# Surrogate-model predictions for known or invented materials

ZnNbF$_{6}$ [P2$_{1}$], tellurium dopant on a fluorine site by ML-HSE06 (remark: further charges may be stable) -> (+1/0) defect level above the top of the valence band 0.90 eV
GdHoV$_{2}$O$_{8}$ [I-4m2] by ML-r²SCAN+U -> compression modulus 140 GPa
Ba$_{2}$Cu$_{2}$Si [C2/m] by ML-r2SCAN -> plasma frequency ω$_{p}$ 1.95 eV
ZrNbMoS$_{5}$ [P3m1] by ML-r²SCAN+rVV10 -> estimated energy band gap 0.00 eV
Ni (001) deposited on Nb$_{2}$O$_{5}$ (111) by ML-r²SCAN+rVV10 with HSE06 band edges -> E$_{c}$ − E$_{F}$ at the interface 0.56 eV
Ag$_{2}$MgSiSe$_{2}$S$_{2}$ [C2], silver hopping between interstitial positions, ion charge: 1, path: the easiest by ML-HSE06 on a learned potential's paths -> E$_{m}$ 0.12 eV
Hf8Zr2N2O [R3m], (11-20) surface by ML-PBEsol -> surface energy σ 2.18 J/m^2
BiSbO$_{4}$ [C2/c], tungsten dopant on an antimony site by ML-HSE06 (remark: further charges may be stable) -> (+1/0) defect level above the top of the valence band 3.32 eV
amorphous Y78Ta22 oxynitride with 13% N by ML-r2SCAN (remark: a learned potential made the glass) -> formation energy per atom -3.16 eV atom⁻¹
Cu3Au(111) on InTaO4(010) (wolframite structure) by ML-r²SCAN+rVV10 with HSE06 band edges -> E$_{c}$ − E$_{F}$ at the interface 2.10 eV
Sr$_{2}$Pb$_{2}$CuCoO$_{6}$ [Pnc2] by ML-r²SCAN+U -> shear modulus 30.7 GPa
V$_{2}$Te [P4/nmm] by ML-r²SCAN+rVV10 -> direction-averaged coefficient of linear thermal expansion (CLTE) at 300 K 13.6 ×10⁻⁶ K⁻¹